# Estimates from a network trained on simulations for materials that may not exist (not simulated directly)

crystal	space group	case	method	result
triclinic B₃F₉H₃K₃N₆	P-1	(0 0 1) surface plane, from the bulk band edges	ML-HSE06	ionization potential 7.4 eV
monoclinic Bi₂O₅₀Te₂W₁₁Zn₁₂	P2₁	-	ML-r²SCAN	electron effective mass 6 m_e